# Learned estimates of DFT results (not first-principles results)

compound; symmetry; case; theory; remark; result
K2Mg4W4GeO16F6; P-1; -; ML-r2SCANh; without LO-TO splitting; maximum zone-center phonon frequency (no LO-TO splitting) 984 1/cm
Li7Sr3Mg3O3F13; P4/nmm; -; ML-r2SCAN; without LO-TO splitting; maximum zone-center phonon frequency (no LO-TO splitting) 671 1/cm
Mg2In6Si; C2/m; -; ML-r2SCAN+rVV10; -; bulk modulus K 47.0 GPa
Rb2Co2PaO6; Cm; -; ML-r2SCAN+U; -; electron band mass 13.0 m_e
BaMo4O8(PO4)2; I-42m; interstitial H; ML-r2SCAN with HSE06 band edges; further charges may be stable; trap level E_t − E_v (+/0) 1.82 eV
Tb2Tm3Ru2; P-1; (101) surface; ML-r2SCAN; -; electron work function 2.96 eV
La3Al2Ni3Ge6; Cm; -; ML-r2SCAN; -; bulk modulus K 97 GPa
AlCd2Ge5; R-3m; -; ML-r2SCAN; -; ΔH_f 0.12 eV/atom
Cu2MgGeTe4; I-42m; -; ML-r2SCAN; without LO-TO splitting; maximum zone-center phonon frequency (no LO-TO splitting) 264 1/cm
LaY3Si6Ge2Ir12; P6/mmm; neutral La-site vacancy, La-rich conditions; ML-r2SCAN; -; E_f 4.17 eV
face-centered cubic Al(111) on orthorhombic Rb2PtS2(001); -; -; ML-r2SCAN+rVV10; this method failed a lab check; ideal work of separation 0.37 J/m²
face-centered cubic Pt(111)/B1 MgO(100), fit 2; -; -; ML-r2SCAN+rVV10 with HSE06 band edges; this method failed a lab check; Schottky barrier to the conduction band 4.36 eV
Cu2SiO4; Pnma; -; ML-r2SCAN; -; static relative permittivity 7.2
TiS2/single-layer SnO junction; -; -; ML-r2SCAN+rVV10 with HSE06 band edges; this method failed a lab check; Schottky barrier to the conduction band 3.22 eV
junction between PbSn0.5Ti0.5O3 and Sr0.5Pb0.5TiO3, coherently strained to (001)-oriented LaScO3; -; -; an ML model of a dielectric-dependent hybrid + SOC; this method failed a lab check; conduction band discontinuity ΔE_c (positive if higher in Sr0.5Pb0.5TiO3) -0.39 eV
Sc3Au2Al4; C2/m; -; ML-r2SCAN; -; ΔH_f -0.68 eV/atom
YP; Fm-3m; (111) surface; ML-r2SCAN; -; E_surf 2.05 J/m²
Ba3Y2O6; I4/mmm; Mg on Y's site; an ML model of the study of a defect (r2SCAN, against HSE06's band edges); further charges may be stable; mid-gap defect formation energy in the most favourable chemical-potential limit -0.17 eV
Y2V3O9; P2_1; -; ML-r2SCAN+U and HSE06; -; static relative permittivity 25.2
BaWO4(101) (scheelite structure)/TiAl(101) interface; -; -; ML-r2SCAN+rVV10 with HSE06 band edges; -; Schottky barrier to the conduction band 1.33 eV
Ba3ErAl2O9; P6_3/mmc; (0001)-oriented surface; ML-r2SCAN; -; E_surf 1.03 J/m²
CdInAlS4; I-4; -; ML-r2SCAN; -; hole mass 1.68 m_e
Cs2HgO4; P-1; -; ML-GW (G₀W₀@r2SCAN); -; predicted electronic band gap 4.19 eV
Ba4IrGa3Si19; R3c; (11-20)-oriented surface; ML-r2SCAN; -; E_surf 1.01 J/m²
amorphous Ga47In33As20 oxide; -; -; ML-r2SCAN; a learned potential made the glass; static dielectric constant 12.4
glassy Si19Ta41Ti40; -; -; ML-r2SCAN; "a learned potential made the glass; the modulus is about 15% above a fully relaxed glass's"; modulus of elasticity 145 GPa
Bi3Tc2Hf; P4/mmm; -; ML-r2SCAN; -; ħω_p (r²SCAN) 4.07 eV
Pt(100)/single-layer WSi2N4 junction; -; -; ML-r2SCAN+rVV10; -; unrelaxed separation energy per unit area 0.59 J/m²
Ti(0001)/single-layer InSe junction; -; -; ML-r2SCAN+rVV10; -; unrelaxed separation energy per unit area 5.13 J/m²
Ru6GaGe2; Immm; (013)-oriented surface; ML-r2SCAN; -; electron work function 4.76 eV
RbAuS2; P4/mbm; -; ML-r2SCAN+rVV10; -; electron band mass 0.80 m_e
NiPd on amorphous HfSiO4 with 2 O/nm² between them; -; -; ML-r2SCAN; "a learned potential made the glass; this method failed a lab check"; metal gate effective work function 5.30 eV